# Properties predicted by machine learning (not simulated directly)

When monolayer MoTe₂ supported on CoSi₂(111) is calculated with ML-r2SCAN+rVV10, the unrelaxed work of separation is 0.42 J/m². When Ni incorporated on the Na sublattice (NiNa) in Na₂AuSb (sodium gold antimonide) (space group Cmcm, #63) (in the growth that favours it most) is calculated with ML-r2SCAN+rVV10 with HSE06 band edges (remark: further charges may be stable), the formation energy with Fermi level in mid gap is 1.38 eV. When RaZnPF (space group P4/nmm) is calculated with ML-DFT-r2SCAN, the mean electron effective mass is 0.252 electron masses. We ran ML-r2SCAN+rVV10 on monolayer phosphorene on Sn(100) and found that its unrelaxed work of separation is 0.46 J/m². We ran ML-DFT-r2SCAN on Ga₃Ba₃Ge₂SbO₁₄ (011̄2) (space group P321, #150) and found that its ionization potential is 5.79 eV. When amorphous Ge19Si18Sb8As29O26 is calculated with ML-r2SCAN+D3 (remark: a learned potential made the glass), the formation energy is -0.62 eV/atom. We ran ML-DFT-r2SCAN on Ni solute in Ti at 600 K and found that its free energy of segregation to grain boundaries is -0.63 eV. We ran ML-r2SCAN+rVV10 with HSE06 band edges on Ag incorporated on the Tl sublattice (AgTl) in TlPS₄ (space group P1̄, #2) (remark: further charges may be stable) and found that its transition level above valence band (+1/0) is 0.34 eV.